## P-3m1 SrMg2Sb2(0001) on P-3m1 Pr2O3(0001)
ML-r²SCAN+rVV10 results
remark: this method failed a lab check
W<sub>sep</sub>: 1.00 J/m^2

## Ag2InBTe4 (I-4)
ML-r2SCAN results
r2SCAN-calculated ε<sub>inf</sub>: 10.1

## C<sub>7</sub>H<sub>11</sub>ClN<sub>2</sub>O<sub>2</sub>S (#2)
ML-r²SCAN+rVV10 results
average electron effective mass: 6.3 mₑ

## amorphous Si<sub>0.08</sub>As<sub>0.05</sub>S<sub>0.87</sub>
ML-r²SCAN+rVV10 results
remark: a learned potential made the glass
modulus of elasticity: 10.6 GPa

## YMg(100)/HfS<sub>3</sub>(001)
ML-r²SCAN+rVV10 with HSE06 band edges results
remark: this method failed a lab check
electron injection barrier: -0.05 eV

## radium gallium hydride RaGa<sub>2</sub>H<sub>2</sub> (#164), (0001)-oriented surface
ML-r2SCAN results
work function: 1.50 eV

## Sc-Cu-In compound Sc<sub>4</sub>Cu<sub>3</sub>In (#166)
ML-r2SCAN results
formation enthalpy: -0.31 eV per atom

## BaHf<sub>2</sub>GeSe<sub>6</sub> (#31)
ML-HSEsol results
remark: without LO-TO splitting
highest-frequency Γ mode without LO–TO splitting: 258 cm⁻¹

## α-La<sub>2</sub>S<sub>3</sub>
ML-r²SCAN and r²SCAN+rVV10 results
ε(0): 18.2

## In<sub>0.375</sub>Al<sub>0.625</sub>As<sub>0.1875</sub>Sb<sub>0.8125</sub>–In<sub>0.75</sub>Ga<sub>0.25</sub>Sb heterointerface grown on InP(001)
ML-HSE06 + SOC results
remark: this method failed a lab check
CBO (In<sub>0.75</sub>Ga<sub>0.25</sub>Sb relative to In<sub>0.375</sub>Al<sub>0.625</sub>As<sub>0.1875</sub>Sb<sub>0.8125</sub>): -0.47 eV

## strontium aluminum oxide Sr<sub>2</sub>Al<sub>2</sub>O<sub>5</sub> (#69), Cl on the O site (Cl<sub>O</sub>), in the growth that favours it most
ML-r²SCAN with HSE06 band edges results
remark: further charges may be stable
midgap formation energy: 1.83 eV

## barium lanthanum nitride BaLa<sub>2</sub>N (#160)
ML-r2SCAN results
plasma frequency: 1.86 eV

## RbNaWO<sub>2</sub>I<sub>4</sub> (#129)
ML-r2SCAN results
valence-band hole effective mass: 0.87 mₑ

## amorphous C<sub>0.54</sub>Se<sub>0.31</sub>H<sub>0.15</sub> (1.640 g/cm3)
ML-r²SCAN+rVV10 results
remark: a learned potential made the glass
modulus of elasticity: 38.8 GPa

## Zr3TcB4 (Imm2)
ML-r2SCAN results
formation enthalpy: -0.82 eV per atom

## thallium magnesium cerium selenide TlMgCeSe<sub>3</sub> (#63)
ML-r²SCAN+rVV10 results
estimated band gap: 0.90 eV

## lithium lutetium bismuth oxide LiLu<sub>2</sub>BiO<sub>6</sub> (#14), neutral Bi vacancy (V<sub>Bi</sub>), Bi-rich
ML-r2SCAN results
formation energy E<sub>f</sub>: 7.83 eV

## amorphous In<sub>0.88</sub>Sn<sub>0.09</sub>Ga<sub>0.03</sub>O<sub>1.55</sub>
ML-r²SCAN+rVV10 results
remark: a learned potential made the glass
modulus of elasticity: 111 GPa

## Cs<sub>3</sub>BP<sub>2</sub> (#15)
ML-r2SCAN results
B<sub>0</sub>: 15.6 GPa

## gold zinc indium antimonide AuZn<sub>2</sub>InSb<sub>8</sub> (#4)
ML-HSE06 results
estimated band gap: 0.55 eV

## amorphous Si-H-N (31 at.% H and 17 at.% N, balance Si, 2.175 g/cm3)
ML-r2SCAN results
remark: a learned potential made the glass
ε<sub>s</sub>: 10.4

## TlFe3AgTe4 (Ima2)
ML-r²SCAN+rVV10 results
B<sub>0</sub>: 30.2 GPa

## amorphous Sn<sub>0.86</sub>Si<sub>0.14</sub>O<sub>2</sub>
ML-r²SCAN+rVV10 results
remark: a learned potential made the glass
modulus of elasticity: 114 GPa

## amorphous Sc<sub>0.46</sub>Hf<sub>0.44</sub>B<sub>0.1</sub>O<sub>1.72</sub>
ML-r²SCAN with HSE06's shift results
remark: a learned potential made the glass; this method failed a lab check
estimated Tauc gap: 5.48 eV

## amorphous Ta<sub>0.69</sub>La<sub>0.31</sub>O<sub>2.19</sub>
ML-r²SCAN+rVV10 results
remark: a learned potential made the glass
gravimetric density: 7.41 g/cc

## amorphous Y<sub>0.79</sub>Hf<sub>0.12</sub>Si<sub>0.05</sub>Al<sub>0.04</sub>O<sub>1.585</sub>
ML-r²SCAN with HSE06's shift results
remark: a learned potential made the glass; this method failed a lab check
estimated Tauc gap: 5.43 eV

## Sr<sub>2</sub>YAlSnS<sub>7</sub> (#82)
ML-r²SCAN+rVV10 results
average electron effective mass: 1.05 mₑ

## Ba<sub>2</sub>B<sub>4</sub>Se<sub>13</sub> (#14), F on the Se site (F<sub>Se</sub>)
ML-HSE06 results
remark: further charges may be stable
(1-/0) acceptor level above the valence band: 0.79 eV

## Fm-3m CaF2(111) on R-3m KTbS2(10-11)
ML-r²SCAN+rVV10 with HSE06 band edges results
remark: 4f levels left out
VBO (CaF<sub>2</sub> relative to KTbS<sub>2</sub>): -4.45 eV

## Zr<sub>2</sub>TiMn<sub>2</sub>Co<sub>6</sub>O<sub>11</sub>(20-21) (#189)
ML-r²SCAN+rVV10 results
specific surface energy: 1.56 J/m^2

## V4N3 (Cmmm)
ML-r2SCAN results
rigidity modulus: 162 GPa

## GeTaN<sub>3</sub> (#119), neutral N vacancy (V<sub>N</sub>), N-rich
ML-r2SCAN results
formation energy E<sub>f</sub>: 1.43 eV